These calculated values have been blurred a little, so none is exact

Calculations on a single B atom replacing Si and one Al atom in place of a host Si atom side by side in 4H-SiC [P63mc] with approximate HSE06 yield a complex binding energy for total charge -2 of -0.6 eV.
Calculations on Lu occupying one Hf site and Ti at a site normally held by Hf on neighbouring sites in monoclinic HfO2 [P21/c] with approximate HSE06 yield a binding energy at E_F = mid-gap of 0.43 eV.